* Ba5GaN3(150) surface in Cmce, orthorhombic: ML-DFT-r2SCAN adsorption energy of OH calculated with the r²SCAN functional -2.14 eV